Machine-learning estimates, not calculations

Formula  Functional  Remark  Work of separation [J/m²]
B2O3(01−11) (trigonal boria type) with a Hf(0001) overlayer  ML-r2SCAN+rVV10  this method failed a lab check: a work of adhesion's change between two substrates  1.21
IrO2(110) grown on Cu3AsS4(110)  ML-r2SCAN+rVV10  this method failed a lab check: work of separation  1.17
V6Si5(010) grown on Nb5B6(010)  ML-r2SCAN+rVV10  -  4.2
CeO2(111) grown on K2Te(111)  ML-r2SCAN+rVV10  -  0.28
FeB(110) grown on RbLaS2(10-14)  ML-r2SCAN+rVV10  this method failed a lab check: work of separation  0.6
Pm-3m CoGa(110) on Fm-3m Ir(111)  ML-r2SCAN+rVV10  -  4.67
P63mc MoN(10-11) on R-3m SnSb2Te4(0001)  ML-r2SCAN+rVV10  this method failed a lab check: work of separation  1.37
ScSi(111) grown on ZrC(100)  ML-r2SCAN+rVV10  -  2.23